# A fitted model's guesses for real and hypothetical materials (not first-principles results)

| formula | space group | system | functional | conduction-band effective mass [m_e] |
|---|---|---|---|---|
| Ca3Mo2O9 | P21/m | - | ML-r2SCAN | 4.6 |
| cadmium bromide | R-3m, #166 | - | ML-r²SCAN+rVV10 | 0.31 |
| Ag₉NbP₂O₁₂ | Pmc2₁, #26 | - | ML-r2SCAN | 0.59 |
| calcium zirconate | Pnma, #62 | - | ML-r²SCAN+rVV10, without spin-orbit coupling, over all directions | 0.81 |
| AgGe2Br5 | C2/m | - | ML-r²SCAN+rVV10 | 0.44 |
| Sn₁₂Sr₃NaO₁₆ | Cmc2₁, #36 | - | ML-r2SCAN | 1.93 |
| La4Ge3S12 | R3c | - | ML-r2SCAN | 3.4 |
| Na2Li2TeO5 | I4 | - | ML-r2SCAN | 0.57 |
| CuY₇I₁₂ | R-3, #148 | - | ML-r²SCAN+rVV10 | 1.28 |
| VCsS₆ | Cc, #9 | - | ML-r²SCAN+rVV10 | 7.6 |
| HgCeF₆ | Fm-3m, #225 | - | ML-r2SCAN | 35 |
| HgK₂SiSe₄ | I-42m, #121 | - | ML-r²SCAN+rVV10 | 0.38 |
| MgTeO₄ | P2₁/c, #14 | carriers: electrons | ML-HSE06 with spin-orbit coupling where it matters, over all directions | 0.41 |
| Ni₅Sr₆O₁₅ | R-3, #148 | - | ML-r²SCAN+U | 10.0 |
| sodium zirconate | Fddd, #70 | - | ML-r2SCAN | 1.00 |
| WU₃K₂O₁₂ | P-1, #2 | - | ML-r²SCAN+U | 18.7 |
| Au6Sn3TeO18 | P1 | - | ML-r2SCAN | 1.12 |
| AlZnNa₂F₇ | C2/c, #15 | - | ML-r2SCAN | 0.57 |
| LaSeO₃F | P-1, #2 | - | ML-r2SCAN | 3.1 |
| Cs₃NdP₂O₈ | P2₁/m, #11 | - | ML-r2SCAN | 0.66 |
| BaMg₂As₂O₈ | P-3, #147 | - | ML-r2SCAN | 0.50 |
| UCrF₆ | C2/m, #12 | - | ML-r²SCAN+U | 3.7 |
| RbCs₇Te₄Br₂₄ | R3, #146 | - | ML-r²SCAN+rVV10 | 1.14 |
| PbPr2Si2Se8 | Cc | - | ML-r²SCAN+rVV10 | 1.35 |